Surrogate-model predictions

1. IrGe4(10-11)/NbP(101) interface: surrogate r2SCAN+rVV10 work of separation 2.66 J/m²
2. WB(001)/Ta2Se3(10-1) interface: surrogate r2SCAN+rVV10 work of separation 1.04 J/m²
3. P63/mmc VP(10-10) on Pm-3m YPt3(110): surrogate r2SCAN+rVV10 work of separation 3.57 J/m²
4. Hf(10-10)/AgAlSe2(110) interface: surrogate r2SCAN+rVV10 (remark: this method failed a lab check: work of separation) work of separation 2.36 J/m²
5. Ir(001) on Ta-ended Ta2AlC(0001) (211 MAX structure): surrogate r2SCAN+rVV10 (remark: this method has passed no lab check, and failed one on pairs that react) work of separation 7.14 J/m²
6. La(111) bonded to B-terminated aluminium diboride-type NbB2(0001): surrogate r2SCAN+rVV10 (remark: this method has passed no lab check, and failed one on pairs that react) work of separation 4.02 J/m²
7. Ni3S2(01-12)/SrTl(110) interface: surrogate r2SCAN+rVV10 work of separation 2.2 J/m²
8. Zr5Si3(10-11)/Dy(0001) interface: surrogate r2SCAN+rVV10 work of separation 2.73 J/m²
9. Ni(100)/Mo3Ga(100) interface: surrogate r2SCAN+rVV10 work of separation 5.12 J/m²
10. SrMnO3(100)/SiS2(010) interface: surrogate r2SCAN+rVV10 work of separation 0.55 J/m²
11. Rh(110)/LiB3O5(100) interface: surrogate r2SCAN+rVV10 (remark: this method failed a lab check: work of separation) work of separation 0.89 J/m²
12. HfRu(111)/YB4(100) interface: surrogate r2SCAN+rVV10 work of separation 3.54 J/m²
13. TbTe(100)/Sm2O2S(01-11) interface: surrogate r2SCAN+rVV10 (remark: this method failed a lab check: work of separation) work of separation 0.68 J/m²
14. NaBr(110)/CuPN2(110) interface: surrogate r2SCAN+rVV10 work of separation 0.43 J/m²
15. Al(111)/Au(111) interface: surrogate r2SCAN+rVV10 work of separation 2.78 J/m²
16. MgAu(111)/NaF(100) interface: surrogate r2SCAN+rVV10 (remark: this method failed a lab check: work of separation) work of separation 0.55 J/m²
17. CaCN2(01-12)/KAuO2(011) interface: surrogate r2SCAN+rVV10 work of separation 0.54 J/m²
18. Pd(111) on LiGaO2(010) (β-NaFeO2 structure): surrogate r2SCAN+rVV10 (remark: this method failed a lab check: a work of adhesion's change between two substrates) work of separation 1.41 J/m²
19. Mn2Au(110)/Al(110) interface: surrogate r2SCAN+rVV10 work of separation 2.43 J/m²
20. Cr5B3(001)/FePt(001) interface: surrogate r2SCAN+rVV10 work of separation 6.59 J/m²
21. Li(110)/ZrN(100) interface: surrogate r2SCAN+rVV10 work of separation 1.51 J/m²
22. hexagonal CdSe(0001)A/RbLaS2(0001) interface: surrogate r2SCAN+rVV10 work of separation 0.21 J/m²
23. ZrW2(110)/cubic GeTe(100) interface: surrogate r2SCAN+rVV10 (remark: this method failed a lab check: work of separation) work of separation 3.38 J/m²
24. Nb(100)/cubic TaN(100) interface: surrogate r2SCAN+rVV10 work of separation 2.83 J/m²